Estimates, from a fitted model

# ML-estimated phonon thermal conductivity [W/(m K)]; ML-estimated bulk modulus [GPa]; ML-estimated formation enthalpy [eV/at.]; ML-estimated volume per atom V₀ [Å^3]; ML-estimated Debye θ [kelvin]
TaCo2Si 11.4 240 -0.50 12.42 387
Ba5In2Sb6 0.72 33.2 -0.96 36.9 177
Sn0.9Ge0.1Se 0.69 34.4 -0.43 26.7 190
Nb0.86SrSb0.8Bi0.2 2.19 56 -0.70 28.0 211
CeP2S7Tl 0.98 27.3 -0.92 24.4 212
Pd2CuAs 1.33 137 -0.34 14.24 210
Ba0.6Ca0.4Fe2P2 6.5 82 -0.84 17.12 407
Ca2In2O5 3.24 125 -2.49 14.10 397